Values estimated by a neural network for materials that may not exist (not calculations).

ML-r²SCAN+rVV10 with HSE06 band edges run on orthorhombic GeSe2 [Fdd2, orthorhombic], O-for-Se substitution (O_Se) (remark: further charges may be stable) finished: charge-state transition level (0/+1) referenced to the VBM = 0.19 eV
ML-hybrid DFT (HSE06) run on rhombohedral NdKS2 [R-3m, rhombohedral], Hf-for-Nd substitution (Hf_Nd) (remark: further charges may be stable; 4f levels left out) finished: charge-state transition level (0/+1) referenced to the VBM = 2.87 eV
ML-r²SCAN with HSE06 band edges run on AlN [Fm-3m], interstitial H (remark: further charges may be stable) finished: charge-state transition level (0/+1) referenced to the VBM = 3.96 eV
ML-hybrid DFT (HSE06) run on Ag2Zn2Se3 [I-4m2], I on Se's site (remark: further charges may be stable) finished: charge-state transition level (0/+1) referenced to the VBM = 1.19 eV
ML-hybrid DFT (HSE06) run on orthorhombic Au2Se3O10 [Cmc21, orthorhombic], Ni-for-O substitution (Ni_O) (remark: further charges may be stable) finished: charge-state transition level (0/+1) referenced to the VBM = 1.65 eV
ML-r²SCAN+rVV10 with HSE06 band edges run on Ag2CdSiTe4 [I-42m], In on Cd's site (remark: further charges may be stable) finished: charge-state transition level (0/+1) referenced to the VBM = 1.03 eV
ML-r²SCAN with HSE06 band edges run on rhombohedral Mg3SbN [R-3m, rhombohedral], Si-for-Mg substitution (Si_Mg) (remark: further charges may be stable) finished: charge-state transition level (0/+1) referenced to the VBM = 0.95 eV
ML-r²SCAN with HSE06 band edges run on trigonal CaSr2O3 [P-3m1, trigonal], Nd-for-Sr substitution (Nd_Sr) (remark: further charges may be stable; 4f levels left out) finished: charge-state transition level (0/+1) referenced to the VBM = 4.83 eV
ML-hybrid DFT (HSE06) run on monoclinic Be2ZnSe3 [Cc, monoclinic], Er-for-Zn substitution (Er_Zn) (remark: further charges may be stable; 4f levels left out) finished: charge-state transition level (0/+1) referenced to the VBM = 2.95 eV
ML-r²SCAN with HSE06 band edges run on cubic Mg2NF [Fd-3m, cubic], F-site vacancy (V_F) (remark: further charges may be stable) finished: charge-state transition level (0/+1) referenced to the VBM = 2.14 eV
ML-r²SCAN with HSE06 band edges run on triclinic GaY2LaO6 [P1, triclinic], Mg-for-Ga substitution (Mg_Ga) (remark: further charges may be stable) finished: charge-state transition level (0/+1) referenced to the VBM = 0.74 eV
ML-r²SCAN+rVV10 with HSE06 band edges run on tetragonal BeCd4Te5 [I-4, tetragonal], Te self-interstitial (Te_i) (remark: further charges may be stable) finished: charge-state transition level (0/+1) referenced to the VBM = 0.35 eV